# Approximate values from a learned model for real and hypothetical materials (not first-principles results)

Ti₁₅Cu₃Ag₂Rh₂₀ intermetallic (Pnma) was studied in ML-r2SCAN meta-GGA, where its energy of formation equals -0.73 eV per atom.